Calculated results with some random noise added

Q: What does approximate HSE06 give for a complex of an aluminum atom occupying a carbon site and a V_C vacancy in C in Fd-3m?
A: The association energy for Al_C(0) + v_C(0) → Al_C–v_C(0) is 7.43 eV.

Q: What does approximate HSE06 give for the nearest-neighbour pair of Ti at a site normally held by Si and a single Ge atom replacing Si in 4H-SiC?
A: The pair binding energy for a Fermi level at mid-gap is 0.22 eV.

Q: What does approximate HSE06 give for Sn on Ga's site next to a vacancy of Ga in hexagonal GaN?
A: The 0/-1 level below the conduction band minimum is 2.16 eV.

Q: What does approximate HSE06 give for a complex of Sc replacing a Hf atom and a Si_Hf substitution in monoclinic HfO2 (remark: some electrons of Sc_Hf–Si_Hf(-3) may be the host's own; some electrons of Si_Hf(-2) may be the host's own)?
A: The stabilization energy of the pair in Sc_Hf(-1) + Si_Hf(-2) → Sc_Hf–Si_Hf(-3) is -0.2 eV.

Task: estimate the approximate HSE06 result for the C_Si-C_i pair in diamond cubic Si.
Answer: E_B (neutral) 1.96 eV

Q: What does approximate HSE06 give for a nearest-neighbor pair of an extra, interstitial O atom and P replacing a Si atom in α-quartz SiO2?
A: The energy of the +1/0 transition below the conduction band bottom is 5.2 eV.

Q: What does approximate r2SCAN give for the Ga_Al-V_Al pair, q = -3 in θ-Al2O3?
A: The long-range migration barrier (along [0 1 0]) is 2.14 eV.

Task: estimate the approximate HSE06 result for a nearest-neighbor pair of substitutional La on the Zr sublattice and La on the Hf site in HfZrO4 in Pc (an ordered alloy) (remark: the host may rearrange around La_Hf–La_Zr(+2); the host may rearrange around La_Hf–La_Zr(+1)).
Answer: transition level above valence band (+2/+1) 0.66 eV

Task: estimate the approximate HSE06 result for a Ca_Zr substitution paired with nitrogen substituting for oxygen in monoclinic ZrO2 in P21/c (remark: Ca_Zr–N_O(-1) has rearranged away from the named sites; the host may rearrange around Ca_Zr–N_O(-1)).
Answer: distance of the -1/-3 level below the conduction band 2.92 eV

Q: What does approximate HSE06 give for C on N's site next to C on N's site in wurtzite AlN in P63mc?
A: The -1/-2 transition level relative to the CBM (downward) is 2.97 eV.

Task: estimate the approximate HSE06 result for a single H interstitial with Be substituting for B as its nearest neighbour in cubic BN.
Answer: binding energy (positive if they attract) (Be_B(-1) + H_i(-1) → Be_B–H_i(-2)) -0.37 eV